{"formula": "GaSb/In0.8125Al0.0625Ga0.125As0.9375Sb0.0625 interface, pseudomorphic on InP(001)", "xc": "ML-HSE06 with spin–orbit coupling", "remark": "this method failed a lab check", "hole barrier from GaSb into In0.8125Al0.0625Ga0.125As0.9375Sb0.0625 [eV]": 0.7}
{"formula": "Al0.375Ga0.625As/Cd0.0625Mg0.9375S on InP(001)", "xc": "ML-HSE06 with spin–orbit coupling", "remark": "this method failed a lab check", "hole barrier from Al0.375Ga0.625As into Cd0.0625Mg0.9375S [eV]": 2.2}
{"formula": "AlP/ZnTe interface, pseudomorphic on GaSb(001)", "xc": "ML-HSE06 with spin–orbit coupling", "remark": "this method failed a lab check", "hole barrier from AlP into ZnTe [eV]": -0.3}
{"formula": "GaAs1−xSbx (x = 0.25)/AlAs1−xSbx (x = 0.0625) interface, pseudomorphic on GaAs(001)", "xc": "ML-HSE06 with spin–orbit coupling", "remark": "this method failed a lab check", "hole barrier from GaAs0.75Sb0.25 into AlAs0.9375Sb0.0625 [eV]": 0.8}
{"formula": "Al0.1875Ga0.8125As0.125Sb0.875/InxAl1−xSb (x = 0.0625) interface, pseudomorphic on GaSb(001)", "xc": "ML-HSE06 with spin–orbit coupling", "remark": "this method failed a lab check", "hole barrier from Al0.1875Ga0.8125As0.125Sb0.875 into In0.0625Al0.9375Sb [eV]": 0.3}
{"formula": "AlxGa1−xP (x = 0.9375)/AlxGa1−xAs (x = 0.3125) interface, pseudomorphic on GaAs(110)", "xc": "ML-HSE06 with spin–orbit coupling", "remark": "this method failed a lab check", "hole barrier from Al0.9375Ga0.0625P into Al0.3125Ga0.6875As [eV]": -0.7}
{"formula": "In0.6875Ga0.3125As/In0.8125Ga0.1875P on GaAs0.375P0.625(001)", "xc": "ML-HSE06 with spin–orbit coupling", "remark": "this method failed a lab check", "hole barrier from In0.6875Ga0.3125As into In0.8125Ga0.1875P [eV]": 0.6}
{"formula": "AlAs1−xPx (x = 0.1875)/In0.625Al0.1875Ga0.1875As0.875Sb0.125 interface, pseudomorphic on In0.25Al0.75As(001)", "xc": "ML-HSE06 with spin–orbit coupling", "remark": "this method failed a lab check", "hole barrier from AlAs0.8125P0.1875 into In0.625Al0.1875Ga0.1875As0.875Sb0.125 [eV]": -0.8}
{"formula": "In0.625Ga0.375As0.6875P0.3125/In0.625Al0.375As0.8125P0.1875 on In0.3125Ga0.6875Sb(001)", "xc": "ML-HSE06 with spin–orbit coupling", "remark": "this method failed a lab check", "hole barrier from In0.625Ga0.375As0.6875P0.3125 into In0.625Al0.375As0.8125P0.1875 [eV]": 0.2}
{"formula": "Si1−xGex (x = 0.75)/Si1−xGex (x = 0.0625) interface, pseudomorphic on Si0.5Ge0.5(001)", "xc": "ML-HSE06 with spin–orbit coupling", "remark": "this method failed a lab check", "hole barrier from Si0.25Ge0.75 into Si0.9375Ge0.0625 [eV]": 0.5}
{"formula": "In0.6875Ga0.3125P/Zn0.9375Mg0.0625S0.1875Se0.8125 on AlAs(110)", "xc": "ML-HSE06 with spin–orbit coupling", "remark": "this method failed a lab check", "hole barrier from In0.6875Ga0.3125P into Zn0.9375Mg0.0625S0.1875Se0.8125 [eV]": 0.7}
{"formula": "In0.5625Al0.4375As0.375P0.625/InxGa1−xAs (x = 0.0625) interface, pseudomorphic on AlAs(001)", "xc": "ML-HSE06 with spin–orbit coupling", "remark": "this method failed a lab check", "hole barrier from In0.5625Al0.4375As0.375P0.625 into In0.0625Ga0.9375As [eV]": -0.4}
{"formula": "AlxGa1−xN (x = 0.375)/InxGa1−xN (x = 0.25) interface, pseudomorphic on GaN(0001)", "xc": "ML-HSE06 with spin–orbit coupling", "remark": "this method failed a lab check", "hole barrier from Al0.375Ga0.625N into In0.25Ga0.75N [eV]": -0.5}
{"formula": "In0.5Ga0.5As0.5P0.5/GaAs0.8125P0.1875 on InP(001)", "xc": "ML-HSE06 with spin–orbit coupling", "remark": "this method failed a lab check", "hole barrier from In0.5Ga0.5As0.5P0.5 into GaAs0.8125P0.1875 [eV]": -0.3}
{"formula": "Si0.03125Ge0.96875/In0.75Ga0.25As0.875P0.125 on AlAs0.375Sb0.625(001)", "xc": "ML-HSE06 with spin–orbit coupling", "remark": "this method failed a lab check", "hole barrier from Si0.03125Ge0.96875 into In0.75Ga0.25As0.875P0.125 [eV]": 0.7}
{"formula": "Al0.125Ga0.875As/In0.1875Al0.5Ga0.3125As on GaAs(001)", "xc": "ML-HSE06 with spin–orbit coupling", "remark": "this method failed a lab check", "hole barrier from Al0.125Ga0.875As into In0.1875Al0.5Ga0.3125As [eV]": 0.1}